Surrogate-model predictions

compound & space group & system & functional & result \\
\hline
wurtzite zinc(II) oxide & #186 & tantalum atom occupying a zinc lattice site complexed with a copper interstitial defect (Ta_Zn–Cu_i) & ML-estimated HSE06 & E_bind (neutral pair from neutral constituents, isolated defects minus complex) -0.18 eV \\
B3 aluminium arsenide & - & fluorine interstitial defect complexed with a hydrogen interstitial defect (F_i–H_i) & ML-estimated HSE06 & E_bind (neutral pair from neutral constituents, isolated defects minus complex) 2.41 eV \\
beta-gallia & - & scandium atom occupying a gallium lattice site complexed with an oxygen vacancy (Sc_Ga–V_O) & ML-estimated HSE06 & E_bind ((Sc_Ga-V_O)⁰ formed from Sc_Ga⁰ + V_O⁰, isolated defects minus complex) -0.17 eV \\
monoclinic hafnium dioxide & - & lanthanum atom occupying a hafnium lattice site complexed with a nitrogen interstitial defect (La_Hf–N_i) & ML-estimated HSE06 & E_bind (neutral pair from neutral constituents, isolated defects minus complex) 2.55 eV \\
CuAu-I ordered In0.5Ga0.5As & - & carbon atom occupying an arsenic lattice site complexed with a magnesium atom occupying a gallium lattice site (C_As–Mg_Ga), ordered alloy & ML-HSE06 & E_bind (n-type limit, EF = Ec, isolated defects minus complex) -0.14 eV \\
wurtzite gallium(III) nitride & #186 & chlorine atom occupying a nitrogen lattice site complexed with a hydrogen interstitial defect (Cl_N–H_i) & ML-predicted HSE06 & E_bind ((Cl_N-H_i)⁺ formed from Cl_N²⁺ + H_i⁻, isolated defects minus complex) 1.7 eV \\
diamond cubic Si & Fd-3m & interstitial C next to interstitial Co & estimated HSE06 & E_bind ((C_i-Co_i)⁺ formed from C_i⁰ + Co_i⁺, isolated defects minus complex) 0.99 eV \\
α-quartz germanium oxide & - & tellurium atom occupying an oxygen lattice site complexed with a fluorine interstitial defect (Te_O–F_i) & ML-HSE06 & E_bind ((Te_O-F_i)⁰ formed from Te_O⁰ + F_i⁰, isolated defects minus complex) 1.81 eV \\
monoclinic ordered Hf0.5Zr0.5O2 & #7 & yttrium atom occupying a hafnium lattice site complexed with a beryllium interstitial defect (Y_Hf–Be_i), ordered alloy & ML-predicted HSE06 & E_bind (neutral pair from neutral constituents, isolated defects minus complex) 3.63 eV \\
h-boron nitride & No. 194 & zinc substitutional on boron next to a strontium substitutional on boron & estimated HSE06 & E_bind (p-type limit, EF = Ev, isolated defects minus complex) 1.32 eV \\
2H-WSe2 & P63/mmc & Be on W's site next to a vacancy of Se & ML-HSE06 & E_bind ((Be_W-V_Se)⁰ formed from Be_W⁰ + V_Se⁰, isolated defects minus complex) 1.48 eV \\
bixbyite In2O3 & Ia-3 & Ba on In's site next to La on In's site & estimated HSE06 & E_bind ((Ba_In-La_In)⁺ formed from Ba_In⁺ + La_In⁰, isolated defects minus complex) 0.34 eV \\